1. rhombohedral zinc metatitanate (ZnTiO3) (space group R-3): ML-PBE0 estimated band gap 5.73 eV